compound & symmetry & system & functional & activation energy for migration [eV] \\
\hline
Sc2SbSe & P63/mmc & Se migration by the vacancy mechanism, path: the easiest & ML-r²SCAN on a learned potential's paths & 2.44 \\
Ca$_{2}$PdZrO$_{6}$ & P2$_{1}$/c & O vacancy diffusion, ion charge: -2, path: the easiest & ML-HSE06 on a learned potential's paths & 1.08 \\
Nd2CuPtO6 & P21/c & Nd migration by the vacancy mechanism, charge: 3, path: the easiest & ML-r²SCAN+U on a learned potential's paths & 2.73 \\
Mn$_{3}$Bi$_{2}$S$_{2}$ & I2$_{1}$3 & S vacancy diffusion, path: the easiest & ML-r²SCAN on a learned potential's paths & 1.14 \\
CdCu$_{3}$Se$_{4}$ & P$\bar{4}$3m & Cu vacancy diffusion, ion charge: 2, path: the easiest & ML-r²SCAN on a learned potential's paths & 0.75 \\
RuGa2 & Fddd & Ga migration by the vacancy mechanism, path: the easiest & ML-r²SCAN on a learned potential's paths & 0.54 \\
Ba$_{4}$V$_{3}$AlO$_{12}$ & I4mm & O vacancy diffusion, ion charge: -2, path: the easiest & ML-r²SCAN on a learned potential's paths & 0.63 \\
HfTe$_{2}$ & Pbcn & Te vacancy diffusion, path: the easiest & ML-r²SCAN on a learned potential's paths & 1.35 \\
Fe$_{2}$Ge & I4/mcm & Ge vacancy diffusion, path: the easiest & ML-r²SCAN on a learned potential's paths & 0.48 \\
YbTi$_{2}$Zn$_{20}$ & Fd$\bar{3}$m & Zn$_{\mathrm{i}}$ migration, path: the easiest & ML-r²SCAN on a learned potential's paths & 0.12 \\
Ba$_{2}$CaO$_{3}$ & Pmmn & Ca vacancy diffusion, ion charge: 2, path: the easiest & ML-HSE06 on a learned potential's paths & 1.71 \\
YSr2Ag4 & Immm & Ag migration by the vacancy mechanism, path: the easiest & ML-r²SCAN on a learned potential's paths & 0.54 \\
La$_{2}$Te$_{3}$ & Fddd & La vacancy diffusion, ion charge: 3, path: the easiest & ML-HSE06 on a learned potential's paths & 1.21 \\
AgTaP$_{2}$Se$_{6}$ & P1 & Ag$_{\mathrm{i}}$ migration, ion charge: 1, path: the easiest & ML-r²SCAN+rVV10 on a learned potential's paths & 0.44 \\
Cu3SbSe4 & Pmn21 & Cu migration by the vacancy mechanism, charge: 1, path: the easiest & ML-r²SCAN on a learned potential's paths & 0.78 \\
chalcopyrite ZnSiN$_{2}$ & - & N$_{\mathrm{i}}$ migration, path: the easiest & ML-r²SCAN on a learned potential's paths & 1.47 \\
CaSb$_{2}$O$_{6}$ & Pnma & O vacancy diffusion, ion charge: -2, path: the easiest & ML-r²SCAN on a learned potential's paths & 1.01 \\
ZrTaPt4 & C2/m & Pt migration by the vacancy mechanism, path: the easiest & ML-r²SCAN on a learned potential's paths & 1.40 \\
NaCu2RuO4 & P63 & Na migration by the vacancy mechanism, charge: 2, path: the easiest & ML-r²SCAN on a learned potential's paths & 0.66 \\
SnH$_{2}$ & Pnma & H$_{\mathrm{i}}$ migration, ion charge: -1, path: the easiest & ML-HSE06 on a learned potential's paths & 0.25 \\
Ca$_{3}$V$_{2}$O$_{8}$ & Cmce & Ca vacancy diffusion, ion charge: 2, path: the easiest & ML-HSE06 on a learned potential's paths & 1.08 \\
FeNpI$_{6}$ & P$\bar{3}$1m & Fe vacancy diffusion, ion charge: 2, path: the easiest & ML-r²SCAN+U+rVV10 on a learned potential's paths & 1.06 \\
Ra$_{2}$CuZnO$_{2}$Se$_{2}$ & P3m1 & Cu vacancy diffusion, path: the easiest & ML-r²SCAN on a learned potential's paths & 0.94 \\
Na5TaWSe8 & P-4 & Ta migration by the vacancy mechanism, charge: 2, path: the easiest & ML-r²SCAN on a learned potential's paths & 1.16 \\